Estimates, from a fitted model

Columns: ML-estimated Young modulus [GPa]; ML-estimated atomic volume [Å³ per atom]; ML-estimated Debye θ [K]; ML-estimated room-temperature thermal conductivity [W m⁻¹ K⁻¹]
Al0.4446Ga0.0234Ge0.56Ni2.972 (Pm-3m) | 220, 11.45, 460, 18.4
titanium molybdenum carbide (Ti₀.₆Mo₀.₄C) | 498, 10.22, 850, 31.8
intermetallic Hg₂Ta | 124, 19.24, 190, 18.8
chromium cobalt germanide (Cr₀.₉Co₀.₁Ge₂) | 165, 14.74, 410, 4.96
Zr0.25Nb0.75Ge | 240, 17.00, 430, 11.2
strontium magnesium platinum oxide (Sr₂MgPtO₆) | 147, 12.36, 410, 3.43
Cs0.97Tl0.03GaSe2 (C2/c) | 23.1, 33.1, 140, 0.83
cubic zirconium tungsten carbide (Zr₀.₈₈W₀.₁₂C) (Fm3̄m) | 416, 12.70, 660, 20.0